Estimated by a model fitted to DFT

| Crystal | System | Method | Result |
|---|---|---|---|
| monoclinic hafnium dioxide | Li_{Hf}–Cu_{i} center | ML-estimated HSE06 | association energy (energy cost of separating the pair) for Fermi level at the conduction band minimum 0.27 eV |
| 4H-carborundum | C_{Si}–Cl_{Si} center | ML-predicted HSE06 | association energy (energy cost of separating the pair) for C_{Si}⁰ + Cl_{Si}¹⁺ ⇌ (C_{Si}–Cl_{Si})¹⁺ 0.78 eV |